Surrogate-model predictions

According to ML-estimated r²SCAN+rVV10, monoclinic NbTe2(20-1)/cubic PtAl(100) has a work of separation W_sep of 0.93 J/m².
According to ML-estimated r²SCAN+rVV10, Fddd TiGe2(001) on Fm-3m K2Te(111) (remark: this method failed a lab check: work of separation) has a work of separation W_sep of 0.36 J/m².
According to ML-estimated r²SCAN+rVV10, rhombohedral Pt2Te3(0001)/orthorhombic YGe3(010) has a work of separation W_sep of 1.49 J/m².
At the ML-estimated r²SCAN+rVV10 level, hexagonal CuS(0001)/hexagonal NbB2(11-20) shows a work of separation W_sep of 2.4 J/m².
At the ML-estimated r²SCAN+rVV10 level, P-4m2 InGaP2(100) [zincblende (110)] on Pnma NdScO3(001) shows a work of separation W_sep of 1.44 J/m².
At the ML-estimated r²SCAN+rVV10 level, a Zr(0001)/N-ended Ta2N(11−21) (ε-Fe2N structure) stack (remark: this method has passed no lab check, and failed one on pairs that react) shows a work of separation W_sep of 4.31 J/m².
At the ML-estimated r²SCAN+rVV10 level, tetragonal LaOF(101)/cubic AlAs(111)A shows a work of separation W_sep of 1.6 J/m².
At the ML-estimated r²SCAN+rVV10 level, pyrite-type PdSb2(110)/fcc Pt(110) shows a work of separation W_sep of 3.27 J/m².